{"formula": "ZnSiN2", "sg": "No. 167", "xc": "ML-r2SCAN meta-GGA", "remark": "without LO-TO splitting", "highest phonon wavenumber at q = 0 (without LO–TO splitting) [cm-1]": 867}
{"formula": "SrAl2GeO6", "sg": "Cc", "xc": "ML-r2SCAN meta-GGA", "remark": "without LO-TO splitting", "highest phonon wavenumber at q = 0 (without LO–TO splitting) [cm-1]": 897}
{"formula": "GeH15C2N3O6", "sg": "No. 7", "xc": "ML-r2SCAN meta-GGA", "remark": "without LO-TO splitting", "highest phonon wavenumber at q = 0 (without LO–TO splitting) [cm-1]": 3597}
{"formula": "cubic Mn-I boracite (Mn3B7O13I)", "xc": "ML-r2SCAN+U", "remark": "without LO-TO splitting", "highest phonon wavenumber at q = 0 (without LO–TO splitting) [cm-1]": 1224}
{"formula": "Zr4MnP", "sg": "P4/mmm", "xc": "ML-r2SCAN meta-GGA", "remark": "without LO-TO splitting", "highest phonon wavenumber at q = 0 (without LO–TO splitting) [cm-1]": 290}
{"formula": "V3PO10", "sg": "Pm", "xc": "ML-r2SCAN meta-GGA", "remark": "without LO-TO splitting", "highest phonon wavenumber at q = 0 (without LO–TO splitting) [cm-1]": 1205}
{"formula": "CrPaO4", "sg": "I41md", "xc": "ML-r2SCAN+U", "remark": "without LO-TO splitting", "highest phonon wavenumber at q = 0 (without LO–TO splitting) [cm-1]": 746}
{"formula": "NiN6", "sg": "No. 5", "xc": "ML-r2SCANh", "remark": "without LO-TO splitting", "highest phonon wavenumber at q = 0 (without LO–TO splitting) [cm-1]": 2410}